Estimated by a model fitted to DFT

Q: What does surrogate HSE06 give for the +1 state of Fe_int in C in Fd-3m (diamond-cubic)?
A: The migration barrier is 1.04 eV.

Task: estimate the estimated HSE06 result for Br atom at an interstitial site carrying total charge +1 in LiTaO3 (rhombohedral).
Answer: diffusion barrier 1.21 eV

Q: What does estimated r2SCAN give for the +6 state of Cr interstitial in TiO2 (rutile)?
A: The diffusion barrier is 1.02 eV.

Task: estimate the ML-estimated r2SCAN result for Mo_i carrying total charge +6 in In2O3 in Ia-3 (bixbyite).
Answer: activation energy for migration 1.69 eV

Q: What does estimated r2SCAN give for mobile interstitial Mg in the +2 charge state in SiC (3C)?
A: The migration enthalpy is 2.41 eV.

Q: What does ML-r2SCAN give for vacancy-mediated aluminum diffusion in TiSi2 in Fddd (C54, on Si's site, paired with a vacancy of Si)?
A: The diffusion barrier is 1.05 eV.

Q: What does surrogate r2SCAN give for interstitially diffusing Ti in the +3 charge state in InP in F-43m (zinc-blende)?
A: The diffusion barrier is 1.64 eV.

Task: estimate the ML-estimated r2SCAN result for S on interstitial sites, q = -2 in fluorite CaF2.
Answer: migration barrier 1.02 eV